# Values estimated by a neural network for real and hypothetical materials (not simulated directly)

At the ML-HSE06 level, calcium aluminum molybdenum oxide (Ca2AlMoO5) (P1, no. 1) shows a predicted electronic band gap of 2.52 eV.
At the ML-HSE06 level, potassium scandium tin antimonide (K3Sc4Sn6Sb8) (P1, no. 1) shows a predicted electronic band gap of 0.00 eV.